## RuB2 contact to O-terminated diamond(111)
ML-r2SCAN with HSE06 band edges results
remark: this method failed a lab check
n-SBH: 3.08 eV

## tetragonal Rb3Ta(O2)4 (space group I-42m, no. 121)
ML-r2SCAN results
low-frequency dielectric constant: 8.5

## Y0.37Ti0.34Si0.26Mg0.03O1.458N0.218 glass
an ML model of a learned potential results
mass density (ρ): 4.23 g/cm^3

## cubic SrS(100) covered by hexagonal VP(10-10), coincidence cell 2
ML-r2SCAN+rVV10 with HSE06 band edges results
remark: this method failed a lab check
n-SBH: 2.31 eV

## trigonal MgZn3BeSe5 (magnesium zinc beryllium selenide) (space group P3m1, no. 156)
ML-r2SCANh results
E_form: -1.02 eV/atom

## Ba4Se3S (space group I4/mmm), Se and Ba on each other's sites, charge: 0
ML-r2SCAN+rVV10 results
energy required to interchange two atoms on nearby lattice sites: 7.80 eV

## Si0.59Al0.41O0.753N0.695 glass
ML-r2SCAN+rVV10 results
remark: a learned potential made the glass
mass density (ρ): 2.92 g/cm^3

## hexagonal La6Y3V2Si4 (lanthanum yttrium vanadium silicide) (space group P-6, no. 174)
ML-r2SCAN results
rigidity modulus: 30.1 GPa

## rhombohedral Cu-Zn-Ga compound Cu3ZnGa3 (space group R3m, no. 160)
ML-r2SCAN results
predicted band gap: 0.00 eV

## BiYO3/AgNbO3 heterostructure (substrate: SrTiO3(001))
an ML model of a dielectric-dependent hybrid + spin-orbit coupling results
remark: this method failed a lab check
valence band offset (first layer relative to the second layer): 0.32 eV

## As18Ge10Se65S7 glass
ML-r2SCAN with HSE06's shift results
remark: a learned potential made the glass; this method failed a lab check
predicted Tauc gap: 1.72 eV

## orthorhombic Sr3AlAs3 (strontium aluminum arsenide) (space group Cmce, no. 64), (0 2 1)-oriented surface, from the bulk band edges
ML-r2SCAN+rVV10 results
ionization potential: 3.16 eV

## cubic MgO(100)/cubic Cu3TaS4(100) interface
ML-r2SCAN+rVV10 with HSE06 band edges results
valence band offset (film relative to the substrate): -1.01 eV

## Sc6InS3 (space group P21/m), (10-2) surface
ML-RPBE results
OOH adsorption energy (RPBE): 1.43 eV

## Pd, isolated Co impurity
ML-r2SCAN results
heat of solution with respect to the pure elemental solute: -0.13 eV

## rhombohedral Zn4SeS3 (space group R3m, no. 160), Ga in an interstitial position, in the growth that favours it most
ML-r2SCAN with HSE06 band edges results
remark: further charges may be stable
formation energy with the Fermi level at midgap: 2.88 eV

## Ta5B6 contact to 4H-SiC(000-1)
ML-r2SCAN with HSE06 band edges results
remark: this method failed a lab check
n-SBH: 1.03 eV

## amorphous Mo67B22Al11
ML-r2SCAN results
remark: a learned potential made the glass; the modulus is about 15% above a fully relaxed glass's
Young's modulus of elasticity: 211 GPa

## 90.5Nb2O5–9.5TiO2 glass (mol%)
ML-r2SCAN results
remark: a learned potential made the glass
dielectric constant κ (static): 24.9

## Al0.71Si0.29O1.097N0.366 glass
ML-r2SCAN+rVV10 results
remark: a learned potential made the glass
mass density (ρ): 3.00 g/cm^3

## rhombohedral Mn-Al compound MnAl5 (space group R-3c, no. 167), (12-32)-oriented surface
ML-PBEsol results
work function Φ: 4.24 eV

## monoclinic PbLiIn2I4 (lead lithium indium iodide) (space group C2/m, no. 12)
ML-r2SCAN+rVV10 results
electron effective mass m*: 0.34 m0

## GaAs/Al0.0625Ga0.9375As heterostructure (substrate: GaAs(110))
ML-HSE06 + spin-orbit coupling results
remark: this method failed a lab check
valence band offset (first layer relative to the second layer): 0.03 eV

## As26Ag11S63 glass
ML-r2SCAN+rVV10 results
remark: a learned potential made the glass
mass density (ρ): 3.57 g/cm^3